# Properties predicted by machine learning for materials that may not exist (not first-principles results)

1. InGaP2(001)–ScNi interface: ML-r2SCAN with HSE06 band edges (remark: this method failed a lab check) n-type Schottky barrier 0.52 eV
2. smirnite (Bi2O2(TeO3)): ML-r2SCANh formation energy per atom -1.26 eV per atom
3. Zr9ZnAgW3N6 in R-3m: ML-r2SCAN shear elastic modulus 105 GPa
4. Sb2O5 in P212121: ML-r2SCAN+U predicted electronic band gap 1.72 eV
5. Pd in Al at 750 K: ML-r2SCAN ΔG_seg (bulk → GB) -0.37 eV
6. magnesium tantalum oxide (MgTa2O6) in Cmmm: ML-HSE06, on the structure from r2SCANh ion-clamped dielectric constant from the HSE06 hybrid functional 4.31
7. NbO(VO4) in P4/nmm: ML-HSE06 static dielectric constant κ 24.8
8. manganese molybdenum sulfide (Mn3MoS6) in P-1: ML-r2SCAN plasma frequency 1.16 eV
9. ZnO/Al0.8125In0.1875N heterojunction, pseudomorphic on GaN(0001): ML-HSE06 with spin–orbit coupling (remark: this method failed a lab check) VBO (ZnO − In0.1875Al0.8125N) 0.39 eV
10. PbZrO3(001) contacted by Nb4O5(100): ML-r2SCAN+rVV10 with HSE06 band edges (remark: this method failed a lab check) n-type Schottky barrier 0.56 eV
11. Bi2InS4 in R-3: ML-r2SCAN B_0 35.3 GPa
12. tantalum aluminum carbide (Ta2Al3C4) in P63/mmc: ML-r2SCAN formation energy per atom -0.36 eV per atom